Surrogate-model predictions

Task: estimate the estimated HSE06 result for the first-neighbour pair formed by Cd at a site normally held by Zr and the Na_i defect in monoclinic ZrO2 (P21/c) (remark: shallow levels aren't counted).
Answer: transition level above valence band (+1/-1) 0.92 eV

Q: What does estimated HSE06 give for Cu substituting for In paired with Sr in place of one Ga atom in CuAu-type InGaAs2 (an ordered alloy) (remark: shallow levels aren't counted)?
A: The transition level above valence band (-1/-2) is 0.4 eV.